# Estimates from a network trained on simulations for real and hypothetical materials (not first-principles results)

When K_Ba in BaSn₂O₃ (C2/c) is calculated with ML-r2SCAN with HSE06 band edges (remark: further charges may be stable), the (0/+) defect level above the top of the valence band is 0.01 eV.
When Ca_Re in CaAcReO₆ (P312) is calculated with ML-r2SCAN with HSE06 band edges (remark: further charges may be stable), the (0/+) defect level above the top of the valence band is 1.38 eV.
We ran ML-r2SCAN with HSE06 band edges on F on Se's site in Ag2BeGeSe4 (I-4) (remark: further charges may be stable) and found that its (0/+) defect level above the top of the valence band is 0.63 eV.
When O on As's site in CdAs2 (I4122) is calculated with ML-r2SCAN+rVV10 with HSE06 band edges (remark: further charges may be stable), the (0/+) defect level above the top of the valence band is 0.90 eV.
When Cl_O in MgGa₂O₄ (Imma) is calculated with ML-r2SCAN with HSE06 band edges (remark: further charges may be stable), the (0/+) defect level above the top of the valence band is 4.50 eV.
We ran ML-HSE06 on V_O in Rb₂Be₆Zn₃MoO₁₃ (Cm) (remark: further charges may be stable) and found that its (0/+) defect level above the top of the valence band is 3.22 eV.
We ran ML-HSE06 on S_O in YTaAl₃O₇ (R3̄m) (remark: further charges may be stable) and found that its (0/+) defect level above the top of the valence band is 0.01 eV.
When F_O in ZrO₂ (P2₁/c) is calculated with ML-HSE06 (remark: further charges may be stable), the (0/+) defect level above the top of the valence band is 5.02 eV.
When Pu on Zn's site in CsTbZnSe3 (Cmcm) is calculated with ML-DD-RSH-CAM (remark: further charges may be stable; 4f levels left out), the (0/+) defect level above the top of the valence band is 1.74 eV.
When Si_Ga in LaGa₇N₈ (Cm) is calculated with ML-DD-RSH-CAM (remark: further charges may be stable), the (0/+) defect level above the top of the valence band is 3.20 eV.
We ran ML-r2SCAN+rVV10 with HSE06 band edges on Zr_In in ordered In₀.₇₅Ga₀.₂₅P (P4̄3m) (remark: further charges may be stable) and found that its (0/+) defect level above the top of the valence band is 1.39 eV.
We ran ML-HSE06 on gallium-site vanadium in HgGa₂Te₄ (P2₁2₁2₁) (remark: further charges may be stable) and found that its (0/+) defect level above the top of the valence band is 0.01 eV.
When Hᵢ in Pd(PO₃)₂ (P2/m) is calculated with ML-r2SCAN+rVV10 with HSE06 band edges (remark: further charges may be stable), the (0/+) defect level above the top of the valence band is 2.15 eV.
When V_S in CdS (F4̄3m) is calculated with ML-DD-RSH-CAM (remark: further charges may be stable), the (0/+) defect level above the top of the valence band is 1.92 eV.
We ran ML-r2SCAN with HSE06 band edges on C on N's site in SrMg3SiN4 (I41/a) (remark: further charges may be stable) and found that its (0/+) defect level above the top of the valence band is 0.92 eV.
We ran ML-r2SCAN with HSE06 band edges on Al on Zn's site in SrZnAsF (P4/nmm) (remark: further charges may be stable) and found that its (0/+) defect level above the top of the valence band is 1.45 eV.